CsPaI7F4 (P-1) was studied in ML-r2SCAN+rVV10 and HSE06, where its static k value equals 9.0.

a Dy6UO12(0001) slab (R-3) was studied in an ML model of the study of adsorption in HSE06 (starting from r2SCAN's structures), where its E_ads of OH (HSE06) equals 1.59 eV.

Within ML-r2SCAN, a-SiO2/(Gd,Sc)Ox/a-HfO2 (Gd:Sc = 50:50 in the interlayer) (remark: a learned potential made the glass; this method failed a lab check; the HfO2 is largely crystalline) is found to have a gate threshold voltage shift of -0.297 V.

a-SiO2/(Cs,Ta)Ox/a-HfO2 (Cs:Ta = 75:25 in the interlayer) was studied in ML-r2SCAN (remark: a learned potential made the glass; this method failed a lab check; the HfO2 is largely crystalline), where its gate threshold voltage shift equals -1.679 V.

a ZrCuSi2(111) slab (P4/nmm) was studied in ML-r2SCAN, where its work function Φ equals 4.35 eV.

Within ML-r2SCAN+rVV10 with HSE06 band edges, Cu(111) on Si3N4(10−10) (β-silicon nitride structure) is found to have a Schottky barrier Φn of 3.70 eV.

Within ML-r2SCAN with HSE06 band edges, a silicon-for-niobium substitution in Nb2FeRuSb2 (Pm) (in the growth environment that most promotes this defect) (remark: further charges may be stable) is found to have a defect formation enthalpy with the Fermi energy at midgap of 1.35 eV.

The interchange of one Sb atom and one Ir atom in PrIr2Sb2 (P4/nmm) (charge: 0) was studied in ML-r2SCAN, where its close anti-site pair energy equals 2.39 eV.

Within ML-r2SCAN+rVV10, Y3LiSiSe7 (P3) is found to have a ΔEf of -1.70 eV atom⁻¹.

YCu2 on top of SiGe(110) was studied in ML-r2SCAN with HSE06 band edges (remark: this method failed a lab check), where its Schottky barrier Φn equals 0.56 eV.

a TiV6Mo2(100) slab (C2/m) was studied in ML-r2SCAN, where its work function Φ equals 3.94 eV.

Within ML-r2SCAN, V2AsHF6 (P1) is found to have a CBM effective mass of 5.7 m₀.

a-SiO2/(Ga,Pr)Ox/a-HfO2 (Ga:Pr = 75:25 in the interlayer) was studied in ML-r2SCAN (remark: a learned potential made the glass; this method failed a lab check; the HfO2 is largely crystalline), where its gate threshold voltage shift equals -0.135 V.

Within ML-r2SCAN+rVV10, the Ba2BiSbO6(01-12) [R-3]/SrO(100) [Fm-3m] interface (remark: this method failed a lab check) is found to have a work of separation (WoS) of 0.68 J/m^2.

Within ML-r2SCAN, Ca4Ba2Hf5TiO18 (Amm2) is found to have a ΔEf of -3.59 eV atom⁻¹.

Cu2Sn3O8 (P21/c) was studied in ML-r2SCAN0, where its ΔEf equals -1.50 eV atom⁻¹.